ML estimates for real and hypothetical materials (not calculations)

ML-r2SCAN run on ThAgSn2 in I4/mmm finished: plasma frequency = 4.1 eV
ML-r2SCAN run on Sr2PtAg6 in C2/m finished: plasma frequency = 4.5 eV
ML-r2SCAN run on Rb7Te2S2 in Cmmm finished: plasma frequency = 0.7 eV
ML-r2SCAN run on HfZr3NbFe3Co in P4mm finished: plasma frequency = 3.6 eV
ML-r2SCAN run on Sc5Pd6Cu in Immm finished: plasma frequency = 4.8 eV
ML-r2SCAN run on Sr2Ge6P5Rh7 in Cm finished: plasma frequency = 2.5 eV
ML-r2SCAN run on Ge2PdP in Cmcm finished: plasma frequency = 4.5 eV
ML-r2SCAN run on Dy5Y2Ga4 in Pbam finished: plasma frequency = 1.7 eV
ML-r2SCAN run on CrCo4Cu4Si4Ni3 in F-43m finished: plasma frequency = 3.5 eV
ML-r2SCAN run on TmYBi2 in P-3m1 finished: plasma frequency = 2.1 eV
ML-r2SCAN run on Sr4MoP3 in I4/mcm finished: plasma frequency = 1.2 eV
ML-r2SCAN run on Zr8Ru2N5 in P4/mmm finished: plasma frequency = 3.7 eV
ML-r2SCAN run on Zn6MnSb2 in C2/m finished: plasma frequency = 3.7 eV
ML-r2SCAN run on Sr4Zn3Si in Pmm2 finished: plasma frequency = 2.7 eV
ML-r2SCAN run on Eu4Ge3BPt16 in Fm-3m finished: plasma frequency = 2.3 eV
ML-r2SCAN run on LiMnTe2 in P-6m2 finished: plasma frequency = 2.8 eV
ML-r2SCAN run on MnPt3Ge2 in Pmc2_1 finished: plasma frequency = 3.1 eV
ML-r2SCAN run on Ca5In2Bi in I4/mcm finished: plasma frequency = 1.9 eV
ML-r2SCAN run on Mg2Pd3Zn2 in Cmmm finished: plasma frequency = 6.4 eV
ML-r2SCAN run on Al4Ga3Ir3Pt2 in Cmmm finished: plasma frequency = 5.2 eV
ML-r2SCAN run on CeFeSi3 in I4mm finished: plasma frequency = 2.3 eV
ML-r2SCAN run on Ti3Mn4MoAsAu5 in P-4m2 finished: plasma frequency = 2.7 eV
ML-r2SCAN run on LiCa2Pd3 in R-3m finished: plasma frequency = 4.4 eV
ML-r2SCAN run on Ti4Ir3 in P-1 finished: plasma frequency = 2.6 eV
ML-r2SCAN run on NiIr2Zn3 in Cmmm finished: plasma frequency = 5.8 eV
ML-r2SCAN run on NiSnSb in Pmn21 finished: plasma frequency = 4.8 eV
ML-r2SCAN run on LaYFe2 in P4/mmm finished: plasma frequency = 3.7 eV
ML-r2SCAN run on Nb15O37 in Fmmm finished: plasma frequency = 1.1 eV
ML-r2SCAN run on CaGaAlGe in P4_2mc finished: plasma frequency = 4.4 eV
ML-r2SCAN run on Zr11Ta2Ti15N20 in P3m1 finished: plasma frequency = 3.1 eV
ML-r2SCAN run on Sc2NiIrIn4 in Amm2 finished: plasma frequency = 3.8 eV
ML-r2SCAN run on Ag2Zn8Al in C2/m finished: plasma frequency = 7.5 eV